Output of a DFT surrogate for possibly hypothetical materials (not simulated directly):

W3HfTe8 (tungsten hafnium telluride) [P6_3/mmc, no. 194], temperature: 300
functional: ML-r²SCAN+rVV10
r2SCAN-BTE orientationally averaged lattice thermal conductivity at 300 K in the isotopically pure limit: 11 W/mK

Hf2Ni2GaBi intermetallic [I-42d, no. 122]
functional: ML-r2SCAN
r2SCAN-BTE orientationally averaged lattice thermal conductivity at 300 K in the isotopically pure limit: 10 W/mK

Ga4GeSe7 [Pc], temperature: 300
functional: ML-r2SCAN
r2SCAN-BTE orientationally averaged lattice thermal conductivity at 300 K in the isotopically pure limit: 1.7 W/mK

RbFrO2 (rubidium francium oxide) [Cmcm, no. 63], 300 K
functional: ML-r2SCAN
phonon thermal conductivity of the isotopically pure crystal: 1.2 W/mK

AcV3B4O12 [R3, no. 146], 300 K
functional: ML-r²SCAN+U
phonon thermal conductivity of the isotopically pure crystal: 5 W/mK

BiIn2AlS6 (bismuth indium aluminum sulfide) [P2_1/m, no. 11], 300 K
functional: ML-r²SCAN+rVV10
phonon thermal conductivity of the isotopically pure crystal: 2.2 W/mK

Zn3PI2Br [P63/mcm], at 300 K
functional: ML-r²SCAN+rVV10
phonon thermal conductivity of the isotopically pure crystal: 1.1 W/mK

GaIr3ZrS8 (gallium iridium zirconium sulfide) [R3m, no. 160], 300 K
functional: ML-r2SCAN
phonon thermal conductivity of the isotopically pure crystal: 10 W/mK

spinel magnesium thioaluminate
functional: ML-r²SCAN+rVV10
r2SCAN-BTE orientationally averaged lattice thermal conductivity at 300 K in the isotopically pure limit: 11 W/mK

Li4UO5 [I4/m], at 300 K
functional: ML-r2SCAN
phonon thermal conductivity of the isotopically pure crystal: 4 W/mK

Ti11O18 (titanium oxide) [P1, no. 1], 300 K
functional: ML-r²SCAN+U
phonon thermal conductivity of the isotopically pure crystal: 5 W/mK

YPO3 [Pnma, no. 62]
functional: ML-r2SCAN
r2SCAN-BTE orientationally averaged lattice thermal conductivity at 300 K in the isotopically pure limit: 6 W/mK

SnCa3Ba9Sb8O33 [P3m1, no. 156], 300 K
functional: ML-r2SCAN
phonon thermal conductivity of the isotopically pure crystal: 1.9 W/mK

Na2Nb4O11 (sodium niobium oxide) [Cc, no. 9], 300 K
functional: ML-r2SCAN
phonon thermal conductivity of the isotopically pure crystal: 1.6 W/mK

In2ZrS5 [P42/mnm]
functional: ML-r2SCAN
r2SCAN-BTE orientationally averaged lattice thermal conductivity at 300 K in the isotopically pure limit: 1.9 W/mK

GaSnWO6 (gallium tin tungsten oxide) [P4_2nm, no. 102], 300 K
functional: ML-r²SCAN+U
phonon thermal conductivity of the isotopically pure crystal: 16 W/mK

double perovskite TaFeCa2O6, 300 K
functional: ML-r²SCAN+U
phonon thermal conductivity of the isotopically pure crystal: 5 W/mK

TlPt2Se3 (thallium platinum selenide) [Pnma, no. 62], 300 K
functional: ML-r²SCAN+rVV10
phonon thermal conductivity of the isotopically pure crystal: 2.0 W/mK

InYSnSrTe4 [P2/m, no. 10], temperature: 300
functional: ML-r2SCAN
r2SCAN-BTE orientationally averaged lattice thermal conductivity at 300 K in the isotopically pure limit: 0.9 W/mK

Co2HfO4 (cobalt hafnium oxide) [C2/m, no. 12]
functional: ML-r2SCAN
r2SCAN-BTE orientationally averaged lattice thermal conductivity at 300 K in the isotopically pure limit: 11 W/mK

diarsenic tritelluride [P6_3, no. 173]
functional: ML-r2SCAN
r2SCAN-BTE orientationally averaged lattice thermal conductivity at 300 K in the isotopically pure limit: 0.8 W/mK

NaTmS2 (sodium thulium sulfide) [R-3m, no. 166], 300 K
functional: ML-r²SCAN+rVV10
phonon thermal conductivity of the isotopically pure crystal: 5 W/mK

LaPuN3 (lanthanum plutonium nitride) [P2_1/c, no. 14], temperature: 300
functional: ML-r2SCAN
r2SCAN-BTE orientationally averaged lattice thermal conductivity at 300 K in the isotopically pure limit: 4 W/mK

strontium nickelate [P6_322, no. 182], 300 K
functional: ML-r²SCAN+U
phonon thermal conductivity of the isotopically pure crystal: 14 W/mK